Estimated by a model fitted to DFT

## monoclinic ZrO2, complex of Re replacing a Zr atom and substitutional W on the Zr sublattice
ML-estimated HSE06 results
remark: shallow levels aren't counted
transition level for +2/+1 relative to the VBM: 3.33 eV

## bulk 2H-WS2, Cl at a S site paired with I at a S site
ML-predicted HSE06 results
remark: shallow levels aren't counted
transition level above valence band (+1/0): 1.42 eV

## MgO in Fm-3m, nearest-neighbour pair of substitutional C on the O site and the F_O substitutional defect
ML-estimated HSE06 results
remark: shallow levels aren't counted
thermodynamic charge transition level (+3/+2) from the valence band: 1.87 eV

## θ-Al2O3 in C2/m, C on the Al sublattice as a nearest neighbour of interstitial N
ML-predicted HSE06 results
remark: shallow levels aren't counted
transition level for +2/0 relative to the VBM: 1.82 eV